Estimated by a model fitted to DFT

{"formula": "Cmcm NbB(111) on C2/m NbAs2(10-1)", "xc": "estimated r²SCAN+rVV10", "work per unit area to separate the interface into two free surfaces [J m-2]": 2.38}